Compound & Symmetry & Case & Theory & Remark & Result \\
\hline
amorphous 62SiO$_{2}$-38ZnO (mol%) & - & - & ML-r2SCAN+rVV10 & a learned potential made the glass & formation energy -2.5 eV atom⁻¹ \\
ordered Mg$_{0.25}$Cd$_{0.75}$Te & P$\bar{4}$3m, cubic & antisite Te on the Mg sublattice & ML-r2SCAN+rVV10 with HSE06 band edges & further charges may be stable & charge-state transition level (+/0) referenced to the VBM 0.6 eV \\
Cd$_{3}$Mo$_{8}$Se$_{16}$(0001) surface & R$\bar{3}$m, rhombohedral & - & ML-r2SCAN+rVV10 & - & ionization energy 5.0 eV \\
MgTiRh$_{2}$(210) surface & Fm$\bar{3}$m, cubic & - & ML-r2SCAN+rVV10 & - & surface energy 2.6 J/m2 \\
amorphous Ge$_{40}$Sn$_{29}$Te$_{27}$As$_{4}$ & - & - & ML-r2SCAN+rVV10 & a learned potential made the glass & formation energy 0.1 eV atom⁻¹ \\
Ba$_{2}$CeNpO$_{6}$ & P$\bar{1}$, triclinic & - & ML-DFT (r2SCAN) & - & heat of formation -3.4 eV atom⁻¹ \\
LiIn$_{3}$AlP$_{3}$TeS & Imm2, orthorhombic & - & ML-r2SCAN+rVV10 & - & rigidity modulus 25 GPa \\
Mo$_{2}$C contact to CdS(10$\bar{1}$0) & - & - & ML-DFT (r2SCAN) & - & specific interfacial energy 1.4 J/m2 \\